Predictions of a model fitted to DFT for real and hypothetical materials:

ML-DFT (r2SCAN) run on hexagonal Mo5Si3, neutral vacancy on the molybdenum sublattice, under molybdenum-rich conditions finished: ΔE_f = 1.1 eV
ML-DFT (r2SCAN) run on rhombohedral GaO6RhSr3 [R-3c], neutral vacancy on the rhodium sublattice, under rhodium-rich conditions finished: ΔE_f = 3.1 eV
ML-DFT (r2SCAN) run on HfSc3BeNbB9 [Pm], neutral B vacancy, B-rich finished: ΔE_f = 2.8 eV
ML-DFT (r2SCAN) run on GeTa3N4 [Pm-3m], neutral Ge vacancy, Ge-rich finished: ΔE_f = -0.8 eV
ML-DFT (r2SCAN) run on cubic GeSn [F-43m], neutral vacancy on the tin sublattice, under tin-rich conditions finished: ΔE_f = 2.5 eV
ML-DFT (r2SCAN) run on Hf9Ni24Sn14Au10 [Cmmm], neutral Hf vacancy, Hf-rich finished: ΔE_f = 2.4 eV
ML-DFT (r2SCAN) run on cubic Ir4O24Pb3RbSr4Ta4 [P-43m], neutral vacancy on the oxygen sublattice, under oxygen-rich conditions finished: ΔE_f = 3.5 eV
ML-DFT (r2SCAN) run on cubic B4Ge2Sn4Te3 [F-43m], neutral vacancy on the tellurium sublattice, under tellurium-rich conditions finished: ΔE_f = 2.9 eV
ML-r2SCAN+rVV10 run on hexagonal LiSb2Se6Ti [P6mm], neutral vacancy on the antimony sublattice, under antimony-rich conditions finished: ΔE_f = 1.6 eV
ML-DFT (r2SCAN) run on SrGaAs [P63/mmc], neutral Sr vacancy, Sr-rich finished: ΔE_f = 2.5 eV
ML-DFT (r2SCAN) run on orthorhombic C4NbTi3 [Cmmm], neutral vacancy on the niobium sublattice, under niobium-rich conditions finished: ΔE_f = 6.5 eV
ML-r2SCAN+rVV10 run on tetragonal Ga4Li7O11Ta [P4_12_12], neutral vacancy on the oxygen sublattice, under oxygen-rich conditions finished: ΔE_f = 4.6 eV
ML-r2SCAN+rVV10 run on tetragonal Ag2Ca3MnPo2Sn3 [P4/m], neutral vacancy on the tin sublattice, under tin-rich conditions finished: ΔE_f = 1.0 eV
ML-DFT (r2SCAN) run on rhombohedral DyO2Rb [R-3m], neutral vacancy on the rubidium sublattice, under rubidium-rich conditions finished: ΔE_f = 3.5 eV
ML-r2SCAN+U run on Sr2ZrAlS5 [R-3m], neutral Al vacancy, Al-rich finished: ΔE_f = 1.1 eV
ML-DFT (r2SCAN) run on Sr3ZnSnO6 [R-3c], neutral O vacancy, O-rich finished: ΔE_f = 4.7 eV
ML-DFT (r2SCAN) run on monoclinic Ga2O5Sn2 [C2/c], neutral vacancy on the tin sublattice, under tin-rich conditions finished: ΔE_f = 3.4 eV
ML-DFT (r2SCAN) run on cubic Fe2NNb3Ni [Fd-3m], neutral vacancy on the niobium sublattice, under niobium-rich conditions finished: ΔE_f = 3.0 eV
ML-DFT (r2SCAN) run on Li2HfTe3 [C2/m], neutral Te vacancy, Te-rich finished: ΔE_f = 3.3 eV
ML-r2SCAN+rVV10 run on tetragonal AgAlMn2Te4 [I-42m], neutral vacancy on the manganese sublattice, under manganese-rich conditions finished: ΔE_f = 2.6 eV
ML-DFT (r2SCAN) run on PtO2 [P42/mnm], neutral Pt vacancy, Pt-rich finished: ΔE_f = 5.0 eV
ML-r2SCAN+rVV10 run on rhombohedral Bi4Te2Y [R-3m], neutral vacancy on the yttrium sublattice, under yttrium-rich conditions finished: ΔE_f = 3.6 eV
ML-r2SCAN+U run on Na2HfO4 [Pbca], neutral O vacancy, O-rich finished: ΔE_f = 1.0 eV
ML-DFT (r2SCAN) run on Cu2InAlSeS3 [P1], neutral Cu vacancy, Cu-rich finished: ΔE_f = 0.5 eV
ML-DFT (r2SCAN) run on monoclinic Al6BaLa4O16 [Pm], neutral vacancy on the oxygen sublattice, under oxygen-rich conditions finished: ΔE_f = 6.5 eV
ML-DFT (r2SCAN) run on orthorhombic AlInP2 [Pna2_1], neutral vacancy on the phosphorus sublattice, under phosphorus-rich conditions finished: ΔE_f = 3.7 eV
ML-r2SCAN+rVV10 run on tetragonal Ga2Se4Zn [I-4], neutral vacancy on the selenium sublattice, under selenium-rich conditions finished: ΔE_f = 2.9 eV
ML-DFT (r2SCAN) run on hexagonal MnNi2S3 [P6_3/mmc], neutral vacancy on the manganese sublattice, under manganese-rich conditions finished: ΔE_f = 2.2 eV
ML-DFT (r2SCAN) run on Al6Cr9Te5N5 [I41/amd], neutral N vacancy, N-rich finished: ΔE_f = 3.1 eV
ML-DFT (r2SCAN) run on rhombohedral NiPt [R-3m], neutral vacancy on the platinum sublattice, under platinum-rich conditions finished: ΔE_f = 1.6 eV
ML-DFT (r2SCAN) run on monoclinic Mn7Ru6 [C2], neutral vacancy on the ruthenium sublattice, under ruthenium-rich conditions finished: ΔE_f = 1.6 eV
ML-DFT (r2SCAN) run on monoclinic C4Ge8N3 [C2/m], neutral vacancy on the nitrogen sublattice, under nitrogen-rich conditions finished: ΔE_f = 2.5 eV